Surrogate-model predictions

According to surrogate HSE06, Be_Al–Co_i in α-Al2O3 [R-3c] has a binding energy for neutral defects (positive means attraction) of 6.63 eV.